However they are worded, all statements below give machine-learned estimates of the named method's results, not calculations or measurements. Some random noise has been added.

Q: What is the surrogate r2SCAN segregation energy per dopant atom for a single Ni interstitial at the Si(111) face beneath a layer of NiGa (remark: an idealized interface)? A: about -1.8 eV.
The surrogate r2SCAN+rVV10 value of the work of adhesion (energy per area to part the interface into relaxed surfaces, leaving the impurity where the energy is lower) for the interface between Ba(110) and MoC(10-10) (tungsten carbide structure) containing H at 7.5 atoms per nm² (remark: this method has passed no lab check, and failed one on pairs that react) is about 1.73 J/m².
Turning to the 1NN complex of a single Cr atom replacing Si with one N atom in place of a host Si atom in silicon (remark: all defects neutral), the surrogate HSE06 defect-defect binding energy amounts to 2.3 eV.
This section concerns the B interstitial at the junction of LaSi2 (ThSi2 type) and SiGe(001) (remark: an idealized interface), whose segregation energy per atom (most stable interface position minus a position inside the semiconductor) in surrogate r2SCAN is -3.49 eV.
With the surrogate r2SCAN+rVV10 functional, the impurity-modified work of separation for the Ta(110)/AlF3(11-20) (rhombohedral trifluoride structure) interface after the addition of F at 11.6 atoms per nm² (remark: this method failed a lab check: a work of adhesion's change between two substrates) works out to 0.6 J/m².
This section concerns the interface between Ca(111) and TaN-ended Ta2N(-12-11) (ε-Fe2N structure) containing B impurities at 8.8e14 cm⁻² (remark: not checked against measurements), whose relaxed adhesion energy (work per area to split the interface, minimized over which surface keeps the impurity) in surrogate r2SCAN is 2.53 J/m2.
The surrogate HSE06 number for the pair binding energy (energy of the isolated neutral defects minus that of the neutral pair) of a pair of adjacent defects in MoS2 (P63/mmc) comprising an extra Al atom between lattice sites and Sb occupying one S site is about 1.1 eV.
Surrogate r2SCAN dopant segregation energy for a single Mn interstitial in the interfacial region of Ta (bcc)/Si(110) (remark: an idealized interface): about -1.9 eV.
This section concerns an extra Ag atom between lattice sites held at a vacancy whose nearest neighbours include two Se in Ge (Fd-3m), whose trapping energy (energy released when the neutral cluster binds one more neutral interstitial) in surrogate HSE06 is 3.03 eV.
The surrogate HSE06 result for the binding energy (separated minus paired, all defects neutral) of As at a site normally held by O as a nearest neighbour of an interstitial N atom in monoclinic ZrO2 is 3.2 eV.
For the MgGa2 (relaxed from COD 1523559)/Si(111) heterointerface hosting substitutional Ga (remark: an idealized interface), surrogate r2SCAN gives the best-site segregation energy as -1.15 eV.
Method: surrogate HSE06; property: defect-defect binding energy; structure: W at an interstitial site immediately neighbouring N occupying one O site in θ-Al2O3 (remark: all defects neutral); value: 4.7 eV.
For the interface segregation energy (lowest-energy interface site minus semiconductor bulk site) for Ga on a host lattice site sitting between the Ca5Si3 film and the Ge(001) surface (remark: an idealized interface), the surrogate r2SCAN value is -1.0 eV.
The predicted binding energy (drop in energy from two distant neutral defects to one neutral pair) for interstitial B next to substitutional Br on the O site in rutile SnO2, using surrogate HSE06, is -0.9 eV.
Within the surrogate HSE06 approximation, the binding energy for W at an interstitial site immediately neighbouring an interstitial Au atom in CeO2 (remark: all defects neutral) takes the value about 2.2 eV.
The surrogate HSE06 functional places the binding energy for a single In atom replacing Ge with one Ti atom in an interstitial position as its nearest neighbour in germanium (remark: all defects neutral) at 1.6 eV.
Density functional theory with surrogate HSE06 puts the pair binding energy (energy of the isolated neutral defects minus that of the neutral pair) for the 1NN complex of the Te_As substitutional defect with interstitial Pt in GaAs (F-43m) at about 0.5 eV.
Question: For Tl(0001) on ζ-Fe2N-type W2C(111) with 8.2e14 H atoms per square centimetre where the two meet (remark: not checked against measurements), what is the film-substrate work of separation (including relaxation, with the impurity remaining on the surface where it is more stable) in surrogate r2SCAN? Answer: about 0.8 J/m².
